Rough figures, taken from calculations and perturbed at random

approximate HSE06 predicts that the O_F-Y_Ca complex in cubic CaF2 (remark: the host may rearrange around O_F–Y_Ca(-2); the host may rearrange around Y_Ca(-1)) has a binding energy (attraction positive) for O_F(-1) + Y_Ca(-1) → O_F–Y_Ca(-2) of -0.46 eV.